Estimated by a model fitted to DFT

monoclinic hafnium dioxide, Cr at an interstitial site neighboring Li at an interstitial site (Cr(i)–Li(i))
functional: ML-estimated HSE06
remark: shallow levels aren't counted
(3+/4+) defect level above the top of the valence band: 1.93 eV

monoclinic ZrO2 [P21/c], Al on Zr's site next to Ba on Zr's site
functional: estimated HSE06
remark: shallow levels aren't counted
(-/0) defect level above the top of the valence band: 0.91 eV

rutile (titania), S on the O site neighboring Si on the Ti site (S(O)–Si(Ti))
functional: ML-HSE06
binding energy Eb (energy released on pairing) for Fermi level in the middle of the gap: 0.33 eV

tungsten diselenide (WSe2) [P6_3/mmc, No. 194], Ca interstitial migration, bulk 2H, q = +2
functional: surrogate r²SCAN
migration barrier: 1.48 eV

zinc-blende SiGe, Mg on the Ge site neighboring P on the Si site (Mg(Ge)–P(Si)), compositionally ordered alloy
functional: surrogate HSE06
binding energy Eb (energy released on pairing) for Mg(Ge)′′ + P(Si)^{•} -> (Mg(Ge)-P(Si))′: 1.23 eV

tetragonal strontium titanium oxide, Al on the Ti site neighboring Ta on the Sr site (Al(Ti)–Ta(Sr))
functional: estimated HSE06
remark: shallow levels aren't counted
(+/2+) defect level above the top of the valence band: 2.87 eV

beta-silicon nitride, Ge on the Si site neighboring P on the Si site (Ge(Si)–P(Si))
functional: estimated HSE06
remark: shallow levels aren't counted
(-/+) defect level above the top of the valence band: 3.9 eV

germanium (Ge) [Fd-3m, No. 227], Re interstitial migration, diamond-cubic, q = +1
functional: surrogate r²SCAN
migration barrier: 1.01 eV